Estimates, from a fitted model

# ML-estimated band-gap energy [eV]; ML-estimated thermal conductivity [W/(m K)]; ML-estimated enthalpy of formation [eV per atom]; ML-estimated volume per atom [Å³]
triclinic BaIn₂Si₀.₉₅Ge₀.₀₅S₆ (#1): 3.11, 0.76, -1.18, 24.3
Tl₀.₀₀₅SePb₀.₉₉₅: 0.23, 1.71, -0.50, 28.7
LaZn₂H₇Pd: 1.77, 3.91, -0.31, 10.41
Ho3O8Re: 1.91, 2.09, -3.21, 12.37
Sr2InRuO6: 1.57, 2.80, -2.26, 13.12
NaAl(SeO₄)₂: 5.09, 3.08, -1.54, 12.60
KAl₂AgO₇: 2.49, 3.52, -1.79, 14.36
Nd₀.₀₂Dy₂.₉₈Al₀.₅SiS₇: 2.59, 1.05, -1.87, 20.8
DyV₂InO₈: 3.17, 4.89, -2.69, 13.28
monoclinic KCrBrO₃ (#14): 2.02, 1.42, -1.75, 20.0
Gd₂Rb₂O₂SeS: 3.58, 1.63, -2.55, 23.3
LaCo₀.₂Rh₀.₈S₃: 0.71, 1.69, -1.50, 19.74
Ca₀.₀₅Sr₀.₉₅Mn₂Sb₂: 0.72, 3.79, -0.57, 28.3
In₁.₉₃Nb₀.₀₇S₃: 2.06, 1.67, -0.73, 23.1
FeInS: 0.62, 2.15, -0.40, 18.58
AsSe0.97S0.03I: 1.78, 1.04, -0.15, 30.1